Neural-network predictions for real and hypothetical materials (not first-principles results)

formula & functional & remark & unrelaxed interfacial separation energy per unit area [J m⁻²] \\
\hline
crystalline IrV on amorphous HfSiO4 & ML-DFT (r2SCAN) & a learned potential made the glass & 2.3 \\
a-ZrO₂ with a MgSi₃ overlayer & ML-DFT (r2SCAN) & a learned potential made the glass & 2.3 \\
Al3Y on amorphous HfO2 & ML-DFT (r2SCAN) & a learned potential made the glass & 2.2 \\
a-SiO₂ with a crystalline V₃Pb overlayer & ML-DFT (r2SCAN) & a learned potential made the glass & 0.7 \\
crystalline Zr3Nb on amorphous HfO2 & ML-DFT (r2SCAN) & a learned potential made the glass & 3.8 \\
a-SiO₂ with an AlLu overlayer & ML-DFT (r2SCAN) & a learned potential made the glass & 2.4 \\
a-Al₂O₃ with a crystalline Al₃Re overlayer, with 4.5 interfacial O atoms per nm² & ML-DFT (r2SCAN) & a learned potential made the glass & 2.5 \\
a-ZrO₂ with a Fe₃Cu overlayer & ML-DFT (r2SCAN) & a learned potential made the glass & 1.7 \\
crystalline NbRh on amorphous Al2O3 with 4.5 O/nm² between them & ML-DFT (r2SCAN) & a learned potential made the glass & 2.7 \\
a-ZrO₂ with a largely disordered CaTi overlayer & ML-DFT (r2SCAN) & a learned potential made the glass & 4.4 \\
a-ZrO₂ with a crystalline Nb₃YN₄ overlayer, with 2 interfacial O atoms per nm² & ML-DFT (r2SCAN) & a learned potential made the glass & 3.9 \\
NbTa on amorphous HfO2 with 4.5 O/nm² between them & ML-DFT (r2SCAN) & a learned potential made the glass & 3.3 \\
a-HfO₂ with a PtZr overlayer, with 2 interfacial O atoms per nm² & ML-DFT (r2SCAN) & a learned potential made the glass & 3.7 \\
a-ZrO₂ with a crystalline CdNb overlayer & ML-DFT (r2SCAN) & a learned potential made the glass & 2.2 \\
a-Al₂O₃ with a crystalline Mo₃BiC₄ overlayer, with 4.5 interfacial O atoms per nm² & ML-DFT (r2SCAN) & a learned potential made the glass & 2.0 \\
a-HfO₂ with a crystalline SrZrC₂ overlayer, with 2 interfacial O atoms per nm² & ML-DFT (r2SCAN) & a learned potential made the glass & 3.2 \\
a-ZrO₂ with a crystalline HfTiN₂ overlayer & ML-DFT (r2SCAN) & a learned potential made the glass & 2.6 \\
a-Al₂O₃ with a NbFe overlayer & ML-DFT (r2SCAN) & a learned potential made the glass & 2.6 \\
a-Al₂O₃ with a crystalline In₃Mo overlayer, with 2 interfacial O atoms per nm² & ML-DFT (r2SCAN) & a learned potential made the glass & 1.3 \\
a-SiO₂ with a crystalline NiW overlayer & ML-DFT (r2SCAN) & a learned potential made the glass & 1.6 \\
a-Al₂O₃ with a crystalline Hf₃ScN₄ overlayer & ML-DFT (r2SCAN) & a learned potential made the glass & 1.2 \\
a-HfO₂ with a MoBe overlayer & ML-DFT (r2SCAN) & a learned potential made the glass & 3.0 \\
a-HfO₂ with a crystalline YRh overlayer, with 4.5 interfacial O atoms per nm² & ML-DFT (r2SCAN) & a learned potential made the glass & 3.9 \\
AlGa on amorphous SiO2 & ML-DFT (r2SCAN) & a learned potential made the glass & 0.6 \\
a-ZrO₂ with a BaPt overlayer, with 7 interfacial O atoms per nm² & ML-DFT (r2SCAN) & a learned potential made the glass & 2.7 \\
a-HfSiO₄ with an IrTc overlayer & ML-DFT (r2SCAN) & a learned potential made the glass & 1.3 \\
a-ZrO₂ with a crystalline Mo₃Lu overlayer & ML-DFT (r2SCAN) & a learned potential made the glass & 3.8 \\
a-ZrO₂ with a HfMo overlayer, with 4.5 interfacial O atoms per nm² & ML-DFT (r2SCAN) & a learned potential made the glass & 4.0 \\
Co3Bi on amorphous ZrO2 with 4.5 O/nm² between them & ML-DFT (r2SCAN) & a learned potential made the glass & 1.6 \\
Hf3Y on amorphous Al2O3 & ML-DFT (r2SCAN) & a learned potential made the glass & 3.7 \\
AgPt on amorphous Al2O3 with 2 O/nm² between them & ML-DFT (r2SCAN) & a learned potential made the glass & 1.7 \\
a-ZrO₂ with an IrSc overlayer & ML-DFT (r2SCAN) & a learned potential made the glass & 3.9 \\